the V(110)/SnS₂ monolayer contact was studied in ML-r2SCAN+rVV10, where its work of adhesion W_adh for rigid separation equals 8.31 J/m².

Within ML-r2SCAN+rVV10, the RhTe₂/WSSe monolayer (S side down) contact is found to have a work of adhesion W_adh for rigid separation of 0.31 J/m².

the WSi₂(110)/GaS monolayer contact was studied in ML-r2SCAN+rVV10, where its work of adhesion W_adh for rigid separation equals 0.63 J/m².

Within ML-r2SCAN+rVV10, the Rh(111)/BiOCl monolayer contact is found to have a work of adhesion W_adh for rigid separation of 0.57 J/m².

Within ML-r2SCAN+rVV10, monolayer Sb2Te3 on ZrN(100) is found to have a work of adhesion W_adh for rigid separation of 1.27 J/m².

the Ir(111)/InSe monolayer contact was studied in ML-r2SCAN+rVV10, where its work of adhesion W_adh for rigid separation equals 0.91 J/m².

Within ML-r2SCAN+rVV10, monolayer GaS on HfN(100) is found to have a work of adhesion W_adh for rigid separation of 1.91 J/m².

the TaSe₂/GeS monolayer contact was studied in ML-r2SCAN+rVV10, where its work of adhesion W_adh for rigid separation equals 0.33 J/m².

Within ML-r2SCAN+rVV10, the Au(100)/arsenene monolayer contact is found to have a work of adhesion W_adh for rigid separation of 0.96 J/m².

the Td-WTe₂/HfS₂ monolayer contact was studied in ML-r2SCAN+rVV10, where its work of adhesion W_adh for rigid separation equals 0.25 J/m².

Within ML-r2SCAN+rVV10, the Ru(10-10)/Sb₂Te₃ monolayer contact is found to have a work of adhesion W_adh for rigid separation of 3.45 J/m².

Within ML-r2SCAN+rVV10, the Au(100)/MoSSe monolayer (Se side down) contact is found to have a work of adhesion W_adh for rigid separation of 0.73 J/m².

Within ML-r2SCAN+rVV10, the Cu(110)/GeS monolayer contact is found to have a work of adhesion W_adh for rigid separation of 1.72 J/m².

the Mg(0001)/MoSSe monolayer (S side down) contact was studied in ML-r2SCAN+rVV10, where its work of adhesion W_adh for rigid separation equals 0.70 J/m².

the ZrN(100)/Bi₂Se₃ monolayer contact was studied in ML-r2SCAN+rVV10, where its work of adhesion W_adh for rigid separation equals 1.71 J/m².

Within ML-r2SCAN+rVV10, monolayer InSe on VTe2 is found to have a work of adhesion W_adh for rigid separation of 0.25 J/m².

the ZrSiTe/BiOI monolayer contact was studied in ML-r2SCAN+rVV10, where its work of adhesion W_adh for rigid separation equals 0.22 J/m².

the Pt₃Sn(111)/α-In₂Se₃ monolayer (tetrahedral In down) contact was studied in ML-r2SCAN+rVV10, where its work of adhesion W_adh for rigid separation equals 0.49 J/m².

Within ML-r2SCAN+rVV10, the ZrSiS/ZrS₂ monolayer contact is found to have a work of adhesion W_adh for rigid separation of 0.27 J/m².

Within ML-r2SCAN+rVV10, monolayer BiOI on 1T-TaSe2 is found to have a work of adhesion W_adh for rigid separation of 0.24 J/m².

the Cu(111)/HfS₂ monolayer contact was studied in ML-r2SCAN+rVV10, where its work of adhesion W_adh for rigid separation equals 0.96 J/m².

Within ML-r2SCAN+rVV10, monolayer SnSe2 on ZrSiS is found to have a work of adhesion W_adh for rigid separation of 0.26 J/m².

Within ML-r2SCAN+rVV10, monolayer BiOBr on Au(110) is found to have a work of adhesion W_adh for rigid separation of 0.45 J/m².

Within ML-r2SCAN+rVV10, the TaN(100)/WSi₂N₄ monolayer contact is found to have a work of adhesion W_adh for rigid separation of 0.76 J/m².